Machine-learning estimates, not calculations

monoclinic HfO2 (P21/c), interstitial Fe next to interstitial O
functional: estimated HSE06
binding energy with the Fermi level at the conduction band's bottom: -0.05 eV

SiC (P63mc), +3 state of Mn on Si moving with a neighbouring V_Si, 4H
functional: ML-r2SCAN
migration barrier: 5.22 eV